Machine-learning estimates, not calculations

crystal & space group & case & functional & remark & result \\
\hline
wurtzite GaN & - & C interstitial paired with Li on the Ga sublattice at nearest-neighbour distance & ML-estimated HSE06 & shallow levels aren't counted & distance of the -1/-2 level below the conduction band 0.03 eV \\
4H-SiC & - & B_Si-F_C complex & surrogate HSE06 & - & association energy for B_Si(-1) + F_C(+1) → B_Si–F_C(0) 1.64 eV \\
crystalline InGaZnO4, with Ga and Zn ordered in rows & - & empty Ga lattice site and the Ge_Ga substitutional defect on neighbouring sites & ML-HSE06 & - & binding energy with pair and constituents neutral 1.78 eV \\
SnO2 & P42/mnm & iron migration by the vacancy mechanism, rutile, on Sn's site, paired with a vacancy of Sn, charge -3 & ML-predicted HSE06 & - & kinetic barrier to long-range diffusion 2.83 eV \\
diamond-cubic Ge & Fd-3m & Si on Ge's site next to interstitial vanadium (V, which isn't a vacancy) & ML-HSE & - & binding energy (positive if they attract) (Si_Ge(0) + vanadium_i(+1) → Si_Ge–vanadium_i(+1)) 0.12 eV \\
zinc-blende GaAs & - & complex of Zr on the Ga site and the As vacancy & surrogate HSE06 & - & Fermi-level-dependent binding energy at mid-gap 0.68 eV \\
alpha-quartz SiO2 & P3221 & F_i interstitial beside a Br_O substitution & estimated HSE06 & - & binding energy with pair and constituents neutral 5.91 eV \\
beta-Ga2O3 & C2/m & complex of a K atom occupying a Ga site and Mn in place of one Ga atom & surrogate HSE06 & shallow levels aren't counted & transition level above valence band (+1/0) 1 eV \\
cubic ZnSe & - & As on the Zn site paired with a Se_i interstitial & ML-estimated HSE06 & shallow levels aren't counted & CBM-referenced depth of ε(0/-1) 0.77 eV \\
monoclinic HfO2 & - & Hf on O's site next to W on Hf's site & estimated HSE06 & shallow levels aren't counted & E(+4/+3) − E_VBM 2.78 eV \\
monoclinic ZrO2 & - & Co at an interstitial site paired with a single C atom replacing O at nearest-neighbour distance & estimated HSE06 & - & charge-neutral pair binding energy 2.74 eV \\
bulk 2H-WS2 & - & N_S-Se_S pair & ML-predicted HSE06 & - & binding energy associated with N_S(-1) + Se_S(0) → N_S–Se_S(-1) 0.04 eV \\
wurtzite ZnO & P63mc & N_i interstitial beside Se replacing an O atom & ML-HSE06 & - & pair binding energy at total charge +3 0.43 eV \\
Hf0.5Zr0.5O2 in hafnia's polar orthorhombic form, with Hf and Zr in alternate (001) planes & - & complex of a La_Zr substitution and Sc on the Hf site & estimated HSE06 & - & charge-neutral pair binding energy 0.98 eV \\
wurtzite AlN & - & nearest-neighbor pair of Zr in place of one Al atom and a Lu_Al substitution & estimated HSE06 & shallow levels aren't counted & position of the +1/0 level above the VBM 4.28 eV \\
α-quartz GeO2 & - & F_O-N_i complex & surrogate HSE06 & shallow levels aren't counted & +2/+1 ionization level above the VBM 1.39 eV \\
rock-salt MgO & - & substitutional La on the Mg sublattice diffusing with a Mg vacancy carrying total charge -1 & ML-estimated r2SCAN & - & migration barrier 2.93 eV \\
rock-salt ZrN & - & Nb_N with a neighbouring V_N & ML-r2SCAN & - & migration barrier 3.86 eV \\
CuAu-I ordered InGaAs2 & - & Fe atom at an interstitial site beside a vacancy on the Ga site, an ordered alloy & estimated HSE06 & shallow levels aren't counted & 0/-1 level below the conduction band minimum 0.59 eV \\
zinc-blende GaP & F-43m & Cr interstitial paired with a H_i interstitial & ML-HSE06 & - & neutral complex dissociation energy 1.84 eV \\
bixbyite In2O3 & Ia-3 & interstitial nickel beside an extra, interstitial potassium atom & ML-HSE06 & - & binding energy (positive if they attract) (Fermi level at the host's own trapped hole's level) -0.61 eV \\
zircon-type HfSiO4 & - & interstitial C next to interstitial H & estimated HSE06 & - & complex binding energy for total charge +5 -1.31 eV \\
cubic Y2O3 & Ia-3 & complex of the Ge-on-Y substitution and Se substituting for O at nearest-neighbour separation & ML-predicted HSE06 & - & binding energy (positive if they attract) (Ge_Y(-2) + Se_O(0) → Ge_Y–Se_O(-2)) 1.18 eV \\
diamond cubic Si & Fd-3m & substitutional P on the Si sublattice next to an extra, interstitial Si atom & ML-estimated HSE06 & shallow levels aren't counted & +1/0 ionization level above the VBM 0.44 eV \\